Estimates, from a fitted model

For each compound: ML-estimated total thermal conductivity [W/(m K)]; ML-estimated modulus of compression [GPa]; ML-estimated Debye temperature [K]
NaSe$_2$Sm [R$\bar{3}$m] = 2.43 39.1 239
Sb$_2$S$_{0.13}$Se$_{2.87}$ = 0.81 29.6 174
Ag$_3$Nb$_4$S$_8$ = 3.32 88 263
BeCr$_2$S$_4$ [Fd$\bar{3}$m] = 5.0 102 449
Ca$_{0.9638}$Sr$_{0.0402}$Mg$_{0.982}$Fe$_{0.011}$Mn$_{0.003}$C$_2$O$_6$ = 5.3 98 571
Ba4DyB3O10 [Cm] = 1.52 77 332
Cu3NbS3.46Se0.54 = 2.82 44.8 287
ZnSnP1.8As0.2 = 4.26 70 348
Ag$_9$FeNa$_3$Se$_8$Tl = 0.278 42.3 158
Nb$_2$N$_{0.6}$C$_{2.4}$ = 47.6 318 814
Er$_3$LaS$_6$ = 1.51 78 280
As$_3$GeRb$_5$ = 0.72 17.9 149
Mo$_4$O$_{23}$Pr$_6$Sr$_6$ = 2.28 126 401
Ce2Br0.01Mg0.99 = 4.95 27.1 163
Ga$_{0.14}$Sb$_{1.86}$Te$_{0.15}$ = 2.20 40.2 191
Nb3P = 5.8 209 377
Ni$_2$RbTe$_2$ = 5.4 31.4 154
AlLi$_4$Mn$_2$O$_{28}$P$_9$ = 2.51 76 544
Cd$_{0.94}$Be$_{0.06}$Te = 2.44 42.9 163
Hf$_{0.8}$Tb$_{0.2}$O$_{1.926}$ = 2.13 185 444
HfC$_{0.91}$O$_{0.09}$ = 32.6 246 548
Co$_2$MgSb = 29.1 129 357
Bi$_2$FeSe$_4$ = 1.15 34.8 161
Sr$_{0.95}$Ba$_{0.05}$B$_2$O$_4$ = 3.90 62 429
HfFe$_{0.1}$SbRh$_{0.9}$ = 5.8 148 290
Sr2ErSbO6 = 2.80 148 459
K$_3$Se$_4$V = 0.87 17.7 159
CdNdRbTe$_3$ = 0.76 20.6 144
ZrCoSi = 8.1 167 453
BCsO$_{12}$V$_4$ = 1.89 43.3 340
CeSi4Ge12 [Im-3, #204] = 6.5 80 340
ordered AgSe$_{0.5}$S$_{1.5}$ = 0.51 31.4 177